Output of a DFT surrogate for known or invented materials (not first-principles results).

According to ML-r2SCAN with HSE06's shift, amorphous Al79Si21 oxynitride with 8% N (remark: a learned potential made the glass; this method failed a lab check) has a predicted Tauc bandgap E_g of 5.55 eV.